Estimated by a model fitted to DFT

Formula; Functional; Remark; W_sep [J/m^2]
Gd2BiO2(101) [I4/mmm] on top of arsenic telluride (001) [C2/m]; ML-estimated r2SCAN+rVV10; this method failed a lab check: work of separation; 0.97
titanium monoboride (001) [Pnma] on top of Nb2Se(001) [C2/m]; ML-estimated r2SCAN+rVV10; -; 2.38
niobium phosphide (101) [I41md] on top of nickel(110) [Fm-3m]; ML-estimated r2SCAN+rVV10; -; 4.02
NbIr3(100) [Pm-3m] on top of cesium lead fluoride (110) [Pm-3m]; ML-estimated r2SCAN+rVV10; this method failed a lab check: work of separation; 1.28
hafnium digermanide (010) [Cmcm] on top of germanium selenide (001) [Pnma]; ML-estimated r2SCAN+rVV10; this method failed a lab check: work of separation; 1.46
lanthanum tristannide (110) [Pm-3m] on top of LaCuO3(10-14) [R-3c]; ML-estimated r2SCAN+rVV10; -; 2.89
MgCu2(100) [Fd-3m] on top of YGa2(0001) [P6/mmm]; ML-estimated r2SCAN+rVV10; -; 2.36
Ag3Sn(100) [Pmmn] on top of RuGa2(111) [Fddd]; ML-estimated r2SCAN+rVV10; this method failed a lab check: work of separation; 1.76
P-6m2 ZrTe(10-11) on P42/mnm TiO2(100); ML-estimated r2SCAN+rVV10; this method failed a lab check: work of separation; 1.65
I4/mmm TiAl3(112) on Im-3m Nb(110); ML-estimated r2SCAN+rVV10; -; 3.75
Ti5Si4(101) [P41212] on top of Pt5Se4(001) [P21/c]; ML-estimated r2SCAN+rVV10; -; 2.43
tantalum nitride (11-20) [P-6m2] on top of cobalt disilicide (110) [Fm-3m]; ML-estimated r2SCAN+rVV10; -; 3.25
dicobalt silicide (001) [Pnma] on top of cadmium(0001) [P63/mmc]; ML-estimated r2SCAN+rVV10; -; 1.98
thulium oxide (110) [Ia-3] on top of boron nitride (110) [F-43m]; ML-estimated r2SCAN+rVV10; -; 1.9
molybdenum trioxide (100) [Pnma] on top of copper(I) chloride (110) [F-43m]; ML-estimated r2SCAN+rVV10; -; 0.48
I4/mmm Pt2Si(112) on F-43m LiZnP(110); ML-estimated r2SCAN+rVV10; this method failed a lab check: work of separation; 1.92
YZn(111) [Pm-3m] on top of barium fluoride (110) [Fm-3m]; ML-estimated r2SCAN+rVV10; this method failed a lab check: work of separation; 1.18
RbSmSe2(10-14) [R-3m] on top of tin telluride (100) [Fm-3m]; ML-estimated r2SCAN+rVV10; -; 0.59
Pm-3m PbTiO3(110) on Pnma Sb2S3(100); ML-estimated r2SCAN+rVV10; -; 0.64
Zr5Te4(110) [I4/m] on top of sodium pentasulfide (011) [Pnma]; ML-estimated r2SCAN+rVV10; this method failed a lab check: work of separation; 0.8
vanadium nitride (110)–magnesium(0001) interface; ML-estimated r2SCAN+rVV10; this method has passed no lab check, and failed one on pairs that react; 2.43
aluminum fluoride (10-14) [R-3c] on top of barium titanate (110) [P4mm]; ML-estimated r2SCAN+rVV10; -; 1.67
iridium(100) [Fm-3m] on top of dizirconium silicide (211) [I4/mcm]; ML-estimated r2SCAN+rVV10; -; 5.95
yttrium disilicide (101) [I41/amd] on top of distrontium silicide (001) [Pnma]; ML-estimated r2SCAN+rVV10; this method failed a lab check: work of separation; 1.23